Rough figures, taken from calculations and perturbed at random

| crystal | system | theory | binding energy for all-neutral constituents [eV] |
|---|---|---|---|
| monoclinic HfO2 | complex of the H_i defect and the Nb_Hf substitutional defect at nearest-neighbour separation | approximate HSE06 | 1.87 |